compound	space group	method	predicted E_g^dir [eV]
Mn3Fe2Cu4H3O18	P63	ML-HSE06 hybrid DFT	2.12
Zn5Ag4Te3Se2F10	P-1	ML-r2SCAN meta-GGA	1.05